ML estimates for known or invented materials (not first-principles results)

- ZrCoZn [Pnma]: ML-r²SCAN C<sub>11</sub> 182 GPa
- LiPt<sub>5</sub>Cu<sub>3</sub> [P-3m1]: ML-r²SCAN C<sub>11</sub> 363 GPa
- La<sub>6</sub>AuIn [I4/mmm]: ML-r²SCAN C<sub>11</sub> 56 GPa
- In<sub>4</sub>RhPdGa<sub>2</sub> [R-3m]: ML-r²SCAN C<sub>11</sub> 128 GPa
- YGa4 [I4/mmm]: ML-r²SCAN C<sub>11</sub> 91 GPa
- LiCoSn<sub>4</sub> [I4/mcm]: ML-r²SCAN C<sub>11</sub> 129 GPa
- Fe4Ru7Ge6 [Im-3m]: ML-r²SCAN C<sub>11</sub> 313 GPa
- MoRh<sub>3</sub>Ga<sub>2</sub> [P4/mmm]: ML-r²SCAN C<sub>11</sub> 411 GPa